Estimated by a model fitted to DFT

When NbRh3 (110) on AgI (100) is calculated with ML-predicted r2SCAN+rVV10 (remark: this method failed a lab check: work of separation), the interface separation energy is 1.73 J m-2.